Machine-learning estimates, not calculations

| formula | method | remark | work of separation [J/m^2] |
|---|---|---|---|
| cubic TiW (111) [bcc (111)]/cubic Co2MnSi (110) stack | estimated r2SCAN+rVV10 | - | 4.08 |
| fcc Au (100)/monoclinic ZrTe3 (001) stack | estimated r2SCAN+rVV10 | - | 1.16 |
| orthorhombic Pd2B (101)/tetragonal ZrH2 (112) stack | estimated r2SCAN+rVV10 | - | 3.15 |
| Pm-3m LaPd3(110) on R-3c GaF3(10-14) | estimated r2SCAN+rVV10 | this method failed a lab check: work of separation | 1.93 |
| C49 ZrSi2 (010)/rhombohedral PrAlO3 (01-12) stack | estimated r2SCAN+rVV10 | this method failed a lab check: work of separation | 2 |
| rock-salt InTe (111)/hexagonal VB2 (10-11) stack | estimated r2SCAN+rVV10 | - | 1.37 |
| hexagonal Mo2GaC (0001)/orthorhombic Cu3Sn (100) stack | estimated r2SCAN+rVV10 | - | 3.79 |
| cubic LaZn (110)/ferroelectric orthorhombic HfO2 (110) stack | estimated r2SCAN+rVV10 | this method failed a lab check: work of separation | 2.74 |
| cubic GaP (110)/tetragonal MgF2 (100) stack | estimated r2SCAN+rVV10 | - | 0.35 |
| monoclinic CuAl (10-1)/bcc Cr (100) stack | estimated r2SCAN+rVV10 | - | 3.18 |
| Cmcm YGe3(010) on Fm-3m Co2FeAl(100) | estimated r2SCAN+rVV10 | - | 4.65 |
| RuAl (110)/α-silicon nitride-structured Si3N4 (10−10) interface | estimated r2SCAN+rVV10 | this method failed its lab check | 2.7 |
| tetragonal CuAl2 (211)/cubic YMg (100) stack | estimated r2SCAN+rVV10 | - | 2.72 |
| orthorhombic PdSe2 (001)/hexagonal InGaO3 (11-20) stack | estimated r2SCAN+rVV10 | - | 0.58 |
| cubic HoTl (111)/tetragonal WB (001) stack | estimated r2SCAN+rVV10 | - | 2.75 |
| fcc Co (111)/rhombohedral BaSnF6 (11-20) stack | estimated r2SCAN+rVV10 | this method failed a lab check: work of separation | 0.37 |
| tetragonal WB (112)/monoclinic Co2Al9 (001) stack | estimated r2SCAN+rVV10 | - | 3.62 |
| fcc Ni (100)/cubic Ba3SnO (110) stack | estimated r2SCAN+rVV10 | - | 1.63 |
| Au (001)/TiAl-ended Ti3AlN (001) interface | estimated r2SCAN+rVV10 | this method has passed no lab check, and failed one on pairs that react | 3.18 |
| Ca (001)/OsO2 (110) interface | estimated r2SCAN+rVV10 | this method has passed no lab check, and failed one on pairs that react | 3.31 |
| hexagonal PtSn (10-10)/hexagonal Hf3Al3C5 (0001) stack | estimated r2SCAN+rVV10 | - | 2.43 |
| Fm-3m Li2O(111) on R-3m GeSb2Te4(0001) | estimated r2SCAN+rVV10 | - | 0.31 |
| trigonal CuScS2 (11-20)/rhombohedral LaCuO2 (01-12) stack | estimated r2SCAN+rVV10 | - | 1.17 |
| zinc-blende BeTe (110)/tetragonal Tb2O2Te (103) stack | estimated r2SCAN+rVV10 | - | 0.7 |